Machine-learning estimates, not calculations

Compound  Method  Remark  Result
P6/mmm CoSn(20-21) on Pm-3m LaZn(110)  ML-estimated r2SCAN+rVV10  -  ideal work of separation (W_sep) 2.4 J m-2
I4/m Ti5Te4(110) on R-3m HgIn(01-12)  ML-estimated r2SCAN+rVV10  -  ideal work of separation (W_sep) 0.72 J m-2
cubic Cu3Au(111) deposited on rhombohedral NaNO3(0001)  ML-estimated r2SCAN+rVV10  this method failed a lab check: work of separation  ideal work of separation (W_sep) 0.39 J m-2
rhombohedral Y2C(10-14) deposited on rhombohedral RbDyO2(10-14)  ML-estimated r2SCAN+rVV10  this method failed a lab check: work of separation  ideal work of separation (W_sep) 1.94 J m-2
tetragonal NiF2(100) deposited on layered antiperovskite Na4OI2(001)  ML-estimated r2SCAN+rVV10  -  ideal work of separation (W_sep) 0.48 J m-2
Pm-3m Ni3Ge(100) on P2/c InTaO4(010)  ML-estimated r2SCAN+rVV10  this method failed a lab check: work of separation  ideal work of separation (W_sep) 2.18 J m-2
rutile RuO2(110) deposited on hcp Lu(0001)  ML-estimated r2SCAN+rVV10  -  ideal work of separation (W_sep) 5.84 J m-2
tetragonal CuGaS2(103) deposited on orthorhombic CaSO4(010)  ML-estimated r2SCAN+rVV10  -  ideal work of separation (W_sep) 0.34 J m-2
cubic Mo3Si(111) deposited on cubic V3Sb(111)  ML-estimated r2SCAN+rVV10  -  ideal work of separation (W_sep) 5.41 J m-2
Fm-3m Pb(111) on P63/mcm Ti5Si3(10-11)  ML-estimated r2SCAN+rVV10  -  ideal work of separation (W_sep) 2.04 J m-2
cubic CsHgF3(100) deposited on cubic GaN(111)A  ML-estimated r2SCAN+rVV10  -  ideal work of separation (W_sep) 2.35 J m-2
I41md NbAs(001) on Fm-3m ThO2(111)  ML-estimated r2SCAN+rVV10  this method failed a lab check: work of separation  ideal work of separation (W_sep) 2.12 J m-2
anti-ThCr2Si2-type Gd2BiO2(103) deposited on tetragonal Th2N2Te(101)  ML-estimated r2SCAN+rVV10  this method failed a lab check: work of separation  ideal work of separation (W_sep) 1.02 J m-2
P63/mmc Ru(10-10) on P6/mmm NdGa2(10-11)  ML-estimated r2SCAN+rVV10  -  ideal work of separation (W_sep) 4.02 J m-2
Fe(110)/Ta2O5(100) (B-type pentoxide type)  ML-estimated r2SCAN+rVV10  this method failed a lab check: a work of adhesion's change between two substrates  separation work 1.62 J m-2
WC-type ZrTe(10-10) deposited on tetragonal V3B2(201)  ML-estimated r2SCAN+rVV10  -  ideal work of separation (W_sep) 1.54 J m-2
Pm-3m FeNi3(111) on R32 Ni3Se2(10-11)  ML-estimated r2SCAN+rVV10  -  ideal work of separation (W_sep) 2.41 J m-2
cubic SrTl(110) deposited on orthorhombic PtO2(010)  ML-estimated r2SCAN+rVV10  this method failed a lab check: work of separation  ideal work of separation (W_sep) 3.87 J m-2
Pd(111) on Ta-ended Ta2B(001) (CuAl2 structure)  ML-estimated r2SCAN+rVV10  this method has passed no lab check, and failed one on pairs that react  separation work 5.44 J m-2
cubic ZrO2(111) deposited on zircon-type TbVO4(100)  ML-estimated r2SCAN+rVV10  -  ideal work of separation (W_sep) 1.28 J m-2
tetragonal MoO2(101) deposited on orthorhombic LaRh(001)  ML-estimated r2SCAN+rVV10  -  ideal work of separation (W_sep) 2.59 J m-2
orthorhombic CoGe2(201) deposited on tetragonal PdHg(110)  ML-estimated r2SCAN+rVV10  -  ideal work of separation (W_sep) 2.01 J m-2
β-PbF2(110) deposited on orthorhombic LaInO3(001)  ML-estimated r2SCAN+rVV10  -  ideal work of separation (W_sep) 1.09 J m-2
orthorhombic CsO(010) deposited on tetragonal PbTiO3(100)  ML-estimated r2SCAN+rVV10  -  ideal work of separation (W_sep) 1.42 J m-2
trigonal MgBr2(0001) deposited on cubic SiC2N4(110)  ML-estimated r2SCAN+rVV10  -  ideal work of separation (W_sep) 0.11 J m-2
P63mc ZnS(0001)A [4H polytype] on R-3m Sb2Te3(0001)  ML-estimated r2SCAN+rVV10  -  ideal work of separation (W_sep) 0.29 J m-2
P63/mmc RhTe(10-11) on Fm-3m HgF2(100)  ML-estimated r2SCAN+rVV10  this method failed a lab check: work of separation  ideal work of separation (W_sep) 1.22 J m-2
cubic ZrRu(110) deposited on monoclinic Ta2Te3(20-1)  ML-estimated r2SCAN+rVV10  -  ideal work of separation (W_sep) 1.51 J m-2
fcc Au(111) deposited on L21 Co2MnAl(100)  ML-estimated r2SCAN+rVV10  -  ideal work of separation (W_sep) 3.38 J m-2
Pnma PtGe(011) on R-3m PtCoO2(0001)  ML-estimated r2SCAN+rVV10  -  ideal work of separation (W_sep) 4.02 J m-2
cubic Li3Sb(111) deposited on orthorhombic CaCl2(110)  ML-estimated r2SCAN+rVV10  -  ideal work of separation (W_sep) 0.41 J m-2
Sr(111) on InTaO4(010) (wolframite structure)  ML-estimated r2SCAN+rVV10  this method failed a lab check: a work of adhesion's change between two substrates  separation work 2.37 J m-2